# Neural-network predictions for possibly hypothetical materials

crystalline Ru3Ta–ZrO2 interface
functional: ML-DFT-r2SCAN
remark: a learned potential made the glass; this method failed a lab check
gate electrode EWF: 4.16 eV

iron platinum phosphide (Fe3PtP) (Pm-3m, no. 221), (100) facet
functional: ML-RPBE
adsorption energy of HCOO calculated with the RPBE functional: -1.25 eV

Ca3GeO (Pm-3m, no. 221), calcium vacancy hopping, ion charge: 2, path: the easiest
functional: ML-r²SCAN on a learned potential's paths
migration energy: 0.66 eV

radium yttrium oxide (RaY2O4) (Pnma, no. 62), interstitial radium diffusion, ion charge: 2, path: the easiest
functional: ML-r²SCAN on a learned potential's paths
migration energy: 0.89 eV

Ti3Au2 (Im-3m)
functional: ML-r²SCAN, from the Fermi surface
⟨ħω_p⟩: 3.38 eV

non-crystalline Ge–As–Se (12 at.% Ge, 11 at.% As and 77 at.% Se)
functional: ML-r²SCAN+rVV10
remark: a learned potential made the glass
E_form: -0.05 eV per atom

TaBr3 (R-3m)
functional: ML-r²SCAN+rVV10
modulus of elasticity in shear: 12.0 GPa

non-crystalline silicon scandium oxide (Sc/(Si+Sc) = 0.1)
functional: an ML model of a learned potential
dens.: 2.27 g/cm3